SnGe14Al (Amm2) / ML-r2SCAN meta-GGA / interband ε2 at 5 eV 12